# A fitted model's guesses for real and hypothetical materials

Q: What does ML-r2SCAN with HSE06's shift give for amorphous Si62W28Al10 oxynitride with 50% N (remark: a learned potential made the glass; this method failed a lab check)?
A: The predicted Tauc gap is 3.53 eV.

Task: estimate the ML-r2SCAN with HSE06's shift result for amorphous Y75Hf16H9 oxynitride with 13% N (remark: a learned potential made the glass; this method failed a lab check).
Answer: predicted Tauc gap 3.92 eV

Task: estimate the ML-r2SCAN with HSE06's shift result for amorphous In<sub>23.9</sub>W<sub>6.7</sub>Mg<sub>6.7</sub>O<sub>62.7</sub> (remark: a learned potential made the glass; this method failed a lab check).
Answer: predicted Tauc gap 3.39 eV

Q: What does ML-r2SCAN with HSE06's shift give for amorphous Hf<sub>27.4</sub>Al<sub>6.8</sub>Ba<sub>1.4</sub>O<sub>60.6</sub>N<sub>3.9</sub> (remark: a learned potential made the glass; this method failed a lab check)?
A: The predicted Tauc gap is 4.72 eV.